Estimates, from a fitted model

For each compound: ML-estimated thermal conductivity [W/m·K]; ML-estimated average volume per atom [Å^3]; ML-estimated bulk modulus K [GPa]; ML-estimated highest phonon frequency [cm⁻¹]; ML-estimated enthalpy of formation [eV/atom]
GdCoSb3: 6.1, 23.0, 87, 238, -0.59
Si0.72Al0.28Bi2Te4: 0.64, 31.2, 34.9, 266, -0.24
Cs2FeH8F5O4: 1.25, 12.88, 21.0, 2578, -1.73
Al2GeO5: 8.5, 10.66, 155, 985, -2.93
YTmSb: 10.6, 27.1, 70, 185, -1.03
MgSnAs2: 5.6, 27.1, 54, 300, -0.37
Sr2CdSb2: 0.97, 33.1, 37.4, 167, -0.90
Rb2Sr6PtSeS7: 1.01, 27.6, 43.5, 306, -1.96